MgIrEr (Pnma) was studied in ML-r2SCAN meta-GGA, where its ε_2 at 0.75 eV excluding the intraband (Drude) term equals 44.
Sc₄Te₃ (Cmmm) was studied in ML-r2SCAN meta-GGA, where its maximum phonon frequency equals 246 cm-1.